| Crystal | Symmetry | Theory | Resistivity times mean free path along best axis [×10⁻¹⁶ Ω m²] |
|---|---|---|---|
| tetragonal Y₆Sc₁₈Cu₄Mo₃Ir | #119 | ML-r²SCAN | 30.3 |
| orthorhombic BaAuAs₂ | #63 | ML-r²SCAN+rVV10 | 10.4 |
| SrZrCu2 | P4/mmm | ML-r²SCAN | 12.0 |
| Ca2MgIr3Ge4 | P-4m2 | ML-r²SCAN | 11.1 |
| monoclinic VCrNi₄Se₁₁ | #11 | ML-r²SCAN+rVV10 | 30.6 |
| tetragonal ordered Sr₁.₅Ca₀.₅TaNi₉ | #123 | ML-r²SCAN | 21.6 |
| Sc7Al2Si2Ge4 | I4/mmm | ML-r²SCAN | 23.9 |
| monoclinic Te₂TiRhPd₃As₄ | #6 | ML-r²SCAN | 18.0 |
| orthorhombic PdRhAs₂ | #26 | ML-r²SCAN | 14.2 |
| monoclinic In₈CoGe₂ | #12 | ML-r²SCAN | 17.2 |
| Zr4BeC2S | P-6m2 | ML-r²SCAN | 16.2 |
| monoclinic B₂RhAu₆ | #12 | ML-r²SCAN | 12.5 |
| monoclinic La₁₅Y₂Tm₂Ni₁₅Ru₄ | #10 | ML-r²SCAN | 21.5 |
| monoclinic Ba₈CaZr₄ | #12 | ML-r²SCAN | 43.8 |
| orthorhombic Ni₂AlP | #59 | ML-r²SCAN | 9.9 |
| hexagonal V₄ZnSiN₂ | #187 | ML-r²SCAN | 15.5 |
| Ca15In11 | P4/mmm | ML-r²SCAN | 31.9 |
| orthorhombic Ca₂La₂YHf₄Sn₂₁ | #65 | ML-r²SCAN | 17.4 |
| orthorhombic Zr₃Si₄ | #65 | ML-r²SCAN | 20.2 |
| tetragonal Ca₂Bi | #129 | ML-r²SCAN+rVV10 | 104 |
| monoclinic ScHf₂Rh₂ | #6 | ML-r²SCAN | 16.1 |
| orthorhombic BaCa₃Au₃ | #63 | ML-r²SCAN | 20.9 |
| MoRuZn6 | P4/mmm | ML-r²SCAN | 16.2 |
| orthorhombic Mn₃Ir₄As | #47 | ML-r²SCAN | 13.1 |
| orthorhombic TiGa₃Ag₆P₄W | #25 | ML-r²SCAN | 19.3 |
| tetragonal YNiB₄ | #139 | ML-r²SCAN | 20.2 |
| Ti4GaN2Sb | P-6m2 | ML-r²SCAN | 9.5 |
| hexagonal Nb₃SbS₆ | #182 | ML-r²SCAN | 60.9 |
| orthorhombic LaRh₃Sb₂ | #74 | ML-r²SCAN | 19.6 |
| monoclinic Be₂Pd₂Ir | #12 | ML-r²SCAN | 9.8 |
| BaMg11Au | C2/m | ML-r²SCAN | 14.1 |
| Sr3Cu2Ge7 | Cmmm | ML-r²SCAN | 13.1 |